Approximate values: calculated results with some random noise added.

In this work, the work of separation W<sub>sep</sub> for a film of CuPd(110) on Pd<sub>2</sub>Si(10−11) (Fe2P structure) at the approximate r2SCAN+rVV10 level is about 2.70 J/m².
The approximate r2SCAN+rVV10 with HSE06 band edges data give the conduction-band offset (film minus the substrate) for IrAs<sub>3</sub>(100) covered by FeSe<sub>2</sub>(101) as -0.3 eV.
In approximate HSE06 + spin-orbit coupling, the conduction-band offset (second layer minus the first layer) associated with the interface of GaSb with In<sub>0.0625</sub>Al<sub>0.4375</sub>Ga<sub>0.5</sub>Sb, (001) orientation, at the in-plane lattice constant of InAs is about 0.26 eV.
Result for a selenium–sulfur defect pair (Se<sub>Si</sub>–S<sub>Si</sub>) in c-Si, approximate HSE06 hybrid DFT level, transition level ε(+2/+1) measured from the VBM: about 0.7 eV.
With exchange and correlation described by approximate HSE06 + spin-orbit coupling, the conduction-band offset (second layer minus the first layer) for the interface of AlAs<sub>1−x</sub>Sb<sub>x</sub> (x = 0.0625) with Ge, (110) orientation, at the in-plane lattice constant of GaAs (remark: this method failed a lab check: barrier for electrons) is 0.06 eV.
Turning to interstitial Cu at the GaAs/Ge(110) interface (1.46 × 10¹⁴ atoms per square centimeter) (remark: another sort of site lies lower), the approximate HSE06 hybrid DFT interface segregation energy with respect to a bulk-like site in GaAs amounts to -0.2 eV.
In approximate HSE06 hybrid DFT, the complex binding energy (La<sub>Zr</sub><sup>+1</sup> + Y<sub>Hf</sub><sup>0</sup> ⇌ (La<sub>Zr</sub>-Y<sub>Hf</sub>)<sup>+1</sup>, positive = bound) associated with an yttrium–lanthanum defect pair (Y<sub>Hf</sub>–La<sub>Zr</sub>) in ordered Hf<sub>0.5</sub>Zr<sub>0.5</sub>O<sub>2</sub> (Pc, alloy in an ordered configuration) (remark: the host may rearrange around La_Zr–Y_Hf(+1); the host may rearrange around La_Zr(+1)) is 1.0 eV.
Density functional theory with approximate r2SCAN meta-GGA puts the change in the band offsets of In<sub>0.5</sub>Ga<sub>0.5</sub>P relative to GaAs for a substitutional Sb impurity (As or P site) at the In<sub>0.5</sub>Ga<sub>0.5</sub>P/GaAs(001) interface (1.56 × 10¹⁴ atoms per square centimeter) at about -0.01 eV.
Estimated transition level ε(+2/+1) measured from the VBM for Te on Si's site in diamond cubic Si (Fd-3m) (approximate HSE06 hybrid DFT): about 0.88 eV.
With the approximate r2SCAN meta-GGA functional, the segregation free energy at grain boundaries (ΔF<sub>seg</sub>) for the Ni host with Br solute at T = 500 K works out to about -1.43 eV.
For reference, the approximate r2SCAN meta-GGA solute segregation energy ΔE<sub>seg</sub> referenced to a bulk-like site in Si for interstitial Br at the Si<sub>0.75</sub>Ge<sub>0.25</sub>/Si(001) interface (0.84 × 10¹⁴ atoms per square centimeter) (remark: the alloy is an ordered stand-in) is about 0.01 eV.
Method: approximate HSE06 hybrid DFT; property: complex binding energy (neutral pair from neutral constituents, positive = bound); structure: a vacancy–nitrogen defect pair (V<sub>O</sub>–N<sub>O</sub>) in theta-Al<sub>2</sub>O<sub>3</sub>; value: about 1.20 eV.
